crystal & space group & case & method & remark & result \\
\hline
NiSi₂(110) contact to monolayer PtTe₂ & - & - & ML-r2SCAN+rVV10 & - & unrelaxed work of separation 0.65 J/m² \\
BeTe(001) covered by LaZn & - & - & ML-r2SCAN with HSE06 band edges & this method failed a lab check & electron barrier 1.08 eV \\
BBeZr(213̄0) surface & P6̄m2 & - & an ML model of the study of adsorption in HSE06 (starting from r2SCAN+rVV10's structures) & - & adsorption energy of S by HSE06 -3.53 eV \\
Pt(111) on a SrMoO₄(001) substrate & - & - & ML-r2SCAN+rVV10 with HSE06 band edges & this method failed a lab check & electron barrier 1.49 eV \\
F₅HfRb & Cmce & - & ML-HSE06 & - & estimated band gap 9.16 eV \\
ScAl₃(111) on a BaNiF₆(112̄0) substrate & - & - & ML-r2SCAN+rVV10 with HSE06 band edges & this method failed a lab check & electron barrier 0.53 eV \\
LaCoGeSi2 & I4mm & - & an ML model of the bands' velocities (r2SCAN, with PBEsol's spin-orbit correction) & - & plasma energy in r2SCAN 3.44 eV \\
LiI(110)/Tl₂O(0001) interface & - & - & ML-r2SCAN+rVV10 with HSE06 band edges & - & valence offset (film less substrate) -1.30 eV \\
amorphous silicon-tellurium (8 at.% Si and 92 at.% Te) & - & - & an ML model of a learned potential & - & density 5.50 g/cm³ \\
β-In₀.₂₅Al₀.₇₅GaO₃/β-Ga₁.₂₅Al₀.₇₅O₃ heterojunction, strained to β-Al₀.₅Ga₁.₅O₃ (001) & - & - & an ML model of a dielectric-dependent hybrid + SOC & this method failed a lab check & hole barrier from the first layer into the second 0.05 eV \\
β-Al₀.₂₅In₀.₂₅Ga₁.₅O₃/β-Al₁.₅In₀.₂₅Ga₀.₂₅O₃ heterojunction, strained to β-AlIn₀.₂₅Ga₀.₇₅O₃ (001) & - & - & an ML model of a dielectric-dependent hybrid + SOC & this method failed a lab check & hole barrier from the first layer into the second 0.32 eV \\
amorphous Si₃₂Ca₈.₅O₃₃.₃N₂₆.₂ & - & - & ML-r2SCAN & a learned potential made the glass & static dielectric constant 8.2 \\
amorphous Ti₁₇.₄Nb₁₃.₇O₆₈.₉ & - & - & ML-r2SCAN & a learned potential made the glass & static dielectric constant 28.5 \\
crystalline Pt₃Ba/HfO₂ interface & - & - & ML-r2SCAN & a learned potential made the glass; this method failed a lab check & effective work function 4.11 eV \\
ScVO₄(101)/BaSnO₃(100) interface & - & - & ML-r2SCAN+rVV10 with HSE06 band edges & - & valence offset (film less substrate) -0.71 eV \\
S₃SrV & Cmc2₁ & vanadium vacancy defect (Va_V), in the growth limit that most favours this defect & ML-r2SCAN+rVV10 with HSE06 band edges & further charges may be stable & formation energy with Fermi level in mid gap 1.63 eV \\